compound	symmetry	system	method	remark	result
calcium ferrite-type strontium scandate	-	-	ML-r2SCAN	-	κL (avg., isotopically pure, 300 K, r2SCAN-BTE) 7.8 W/mK
hexagonal manganese metal	P6_3/mmc, hexagonal	dilute Au impurity	ML-r2SCAN	-	solution enthalpy referenced to the pure solute element -0.24 eV
amorphous SiO2/HfO2 gate stack with 75% Sc–25% Te oxide dipole layer	-	-	ML-r2SCAN	a learned potential made the glass; this method failed a lab check; the HfO2 is largely crystalline	threshold-voltage change (ΔVTH) -0.282 V
In0.0625Al0.9375As/Zn0.8125Cd0.1875S0.75Se0.25 on GaAs(001)	-	-	ML-HSE06 with spin–orbit coupling	this method failed a lab check	valence band discontinuity ΔEv (positive if higher in In0.0625Al0.9375As) 0.87 eV
orthorhombic S5TaTh6V3	Pmma, orthorhombic	-	ML-r2SCAN	-	formation energy per atom -1.28 eV atom⁻¹
tetragonal Co3Fe4Sc	P4/mmm, tetragonal	neutral Sc vacancy, μ_Sc at the Sc-rich limit	ML-r2SCAN	-	energy of formation 2.52 eV
PbHfO3/KTa0.25Nb0.75O3 heterojunction, coherently strained to (001)-oriented Sr0.5Pb0.5Hf0.5Ti0.5O3	-	-	an ML model of a dielectric-dependent hybrid with spin–orbit coupling	this method failed a lab check	conduction band discontinuity ΔEc (positive if higher in KTa0.25Nb0.75O3) -1.07 eV
tetragonal Al3I3Ni19Ta	P4/mcc, tetragonal	pair of I_Ni and Ni_I antisite defects, charge: 0	ML-r2SCAN	-	site-exchange energy for two neighboring atoms 2.93 eV
Ag2NbO3	R-3	-	ML-r2SCAN	-	predicted energy band gap 0.00 eV
B44C3	P1	(010) surface	an ML model of the study of adsorption in HSE06+D4 (starting from r²SCAN's structures)	-	S* adsorption energy ΔE_ads (hybrid DFT, HSE06+D4) -2.58 eV
Si0.625Ge0.3125Sn0.0625/Si0.59375Ge0.40625 heterojunction, coherently strained to (001)-oriented Si0.65625Ge0.34375	-	-	ML-HSE06 with spin–orbit coupling	this method failed a lab check	valence band discontinuity ΔEv (positive if higher in Si0.625Ge0.3125Sn0.0625) 0.13 eV
P42/mnm MgTa2O6(100) on P3121 AlAsO4(01-12)	-	-	ML-r²SCAN+rVV10 with HSE06 band edges	-	valence band discontinuity ΔEv (positive if higher in MgTa2O6) 0.95 eV
Co(0001) on TaB(101)	-	-	ML-r²SCAN+rVV10	this method failed a lab check	interfacial cleavage energy 4.39 J/m^2
PbSnO3/KTa0.75Nb0.25O3 heterojunction, coherently strained to (001)-oriented PbHf0.75Sn0.25O3	-	-	an ML model of a dielectric-dependent hybrid with spin–orbit coupling	this method failed a lab check	valence band discontinuity ΔEv (positive if higher in PbSnO3) 0.37 eV
tetragonal Co4Cu10MnS20Sn5	I-4, tetragonal	H interstitial	ML-DD-RSH-CAM	further charges may be stable	(+/0) CTL above the VBM 1.45 eV
melt-quenched amorphous As0.69Te0.05Se0.26	-	-	ML-r²SCAN+D3	a learned potential made the glass	energy of formation (E_form) 0.07 eV atom⁻¹
Cmc21 Zn2PN3(100) on R-3m RbYS2(10-14)	-	-	ML-r²SCAN+rVV10 with HSE06 band edges	-	valence band discontinuity ΔEv (positive if higher in Zn2PN3) 0.10 eV
Pnma Sb2Se3(101) on P42/mnm TiO2(100)	-	-	ML-r²SCAN+rVV10 with HSE06 band edges	-	valence band discontinuity ΔEv (positive if higher in Sb2Se3) 2.13 eV
orthorhombic Ag2Hg3InSe6	Imm2, orthorhombic	-	ML-r²SCAN+rVV10	-	formation energy per atom -0.24 eV atom⁻¹
CaSi/Ge(111) interface	-	-	ML-r²SCAN with HSE06 band edges	this method failed a lab check	n-SBH 0.57 eV
InAs0.625P0.375/In0.8125Al0.1875As heterojunction, coherently strained to (110)-oriented CdSe0.6875Te0.3125	-	-	ML-HSE06 with spin–orbit coupling	this method failed a lab check	valence band discontinuity ΔEv (positive if higher in InAs0.625P0.375) -0.05 eV
tetragonal magnesium carbodiimide	I-42d, tetragonal	migration of the Mg interstitial, ion charge: 2, path: the easiest	ML-HSE06 on a learned potential's paths	-	migration barrier 0.36 eV
FrO2	I4/mmm	-	ML-r²SCAN+rVV10	-	predicted energy band gap 0.29 eV
C19H15NO4	P-1	(100) surface, from the bulk band edges	ML-r²SCAN+U	-	valence band maximum below the vacuum level 5.41 eV
rhombohedral NaYS2(0001)/C-type Lu2O3(110) stack	-	-	ML-r²SCAN+rVV10 with HSE06 band edges	-	valence band discontinuity ΔEv (positive if higher in NaYS2) 0.86 eV
monoclinic Ba8InPt2Rh	P2/m, monoclinic	(010) surface	ML-RPBE	-	energy of adsorption of OOH (GGA-RPBE) 1.53 eV
monoclinic O10S3Sc2	P2_1/c, monoclinic	N dopant on an O site	ML-HSE06	further charges may be stable	(0/-) CTL above the VBM 2.27 eV
tetragonal AsIrLa	I4_1md, tetragonal	-	ML-r2SCAN	-	predicted energy band gap 0.00 eV
triclinic AsF12PRa	P1, triclinic	-	ML-r2SCAN	without LO-TO splitting	top zone-centre optical mode 900 cm⁻¹
monoclinic H2N9Ta5	C2/m, monoclinic	(001) surface	ML-r2SCAN	-	surface formation energy 0.50 J/m^2
ZrSe3 monolayer contacted by NiAl(110)	-	-	ML-r²SCAN+rVV10 with HSE06 band edges	this method failed a lab check	n-SBH 0.23 eV
β-In0.5Ga1.5O3/β-In0.25Ga1.75O3 heterojunction, coherently strained to (010)-oriented β-Ga2O3	-	-	an ML model of a dielectric-dependent hybrid with spin–orbit coupling	this method failed a lab check	conduction band discontinuity ΔEc (positive if higher in β-In0.25Ga1.75O3) 0.27 eV